Estimates for ideal, clean interfaces

crystal & functional & remark & work of separation [J/m²] \\
\hline
K$_{2}$PtS$_{2}$(011)/wurtzite copper(I) iodide (10$\bar{1}$0) interface & ML-estimated r²SCAN+rVV10 & - & 0.29 \\
MgAu(100)/VTc(110) interface & ML-estimated r²SCAN+rVV10 & - & 2.99 \\
TmIn$_{3}$(110)/copper diselenide (101) interface & ML-estimated r²SCAN+rVV10 & - & 1.77 \\
ruthenium aluminide (100)/Cu$_{3}$Al(100) interface & ML-estimated r²SCAN+rVV10 & - & 4.21 \\
trigonal silica(10$\bar{1}$0)/sodium lutetium sulfide (10$\bar{1}$4) interface & ML-estimated r²SCAN+rVV10 & - & 1.4 \\
Pm-3m HoHg(111) on P-3c1 Mg4Nb2O9(0001) & ML-estimated r²SCAN+rVV10 & this method failed a lab check: work of separation & 2.21 \\
nickel(II) sulfide (02$\bar{2}$1)/BaMoO$_{3}$(100) interface & ML-estimated r²SCAN+rVV10 & - & 1.51 \\
HoMg(100)/Sr$_{3}$Sn$_{2}$O$_{7}$(100) interface & ML-estimated r²SCAN+rVV10 & this method failed a lab check: work of separation & 1.72 \\